## Rb2TeBr4F2 (space group I4/mmm)
ML-r2SCAN+rVV10 results
hole effective mass mh* in the (001) plane: 1.0 mₑ

## K2CdTeS (space group P3m1)
ML-r2SCAN+rVV10 results
hole effective mass mh* in the (001) plane: 0.9 mₑ

## Rb4BeHg4Ge2Te11 (space group P3)
ML-r2SCAN+rVV10 results
hole effective mass mh* in the (001) plane: 1.0 mₑ

## KSi2O3N (space group P6322)
ML-r2SCAN results
hole effective mass mh* in the (001) plane: 5 mₑ